Surrogate-model predictions

ML-HSE06 run on SiC [P63mc], interstitially diffusing I [-1], 4H finished: migration barrier = 1.37 eV
ML-predicted r2SCAN run on HfSiO4 [I41/amd], Bi interstitial [+3], zircon-type finished: migration barrier = 1.46 eV
ML-r2SCAN run on HfO2, C_i with charge 0, polar orthorhombic finished: rate-limiting migration barrier = 1.51 eV
surrogate r2SCAN run on Ge, Y(i) in the +3 charge state, diamond-cubic finished: migration barrier = 1.4 eV
ML-r2SCAN run on TiSi2 [Fddd], substitutional Ru on the Si sublattice diffusing with a Si vacancy, C54 finished: hopping barrier for long-range diffusion = 1.72 eV
ML-estimated HSE06 run on WS2 [P63/mmc], migration of interstitial Cu, bulk 2H, charge +2 finished: diffusion barrier = 0.65 eV
ML-predicted r2SCAN run on silicon, Mn_i, q = +2 finished: hopping barrier for long-range diffusion = 0.74 eV
ML-predicted r2SCAN run on MgO [Fm-3m], vacancy-mediated P_O (V_O partner), q = 0, rock-salt finished: activation energy for migration = 3.99 eV
ML-estimated r2SCAN run on BeO, interstitial As atoms with charge +3, wurtzite finished: hopping barrier for long-range diffusion = 1.97 eV
ML-estimated HSE06 run on ZnSe [F-43m], Zr migration by the interstitial mechanism, zinc-blende, charge +1 finished: migration energy = 1.44 eV
ML-predicted HSE06 run on AlAs, Sn atom at an interstitial site carrying total charge +4, zinc-blende finished: migration barrier = 2.27 eV
ML-estimated r2SCAN run on ZnO [P63mc], interstitial B diffusion, wurtzite, charge -1 finished: migration enthalpy = 1.29 eV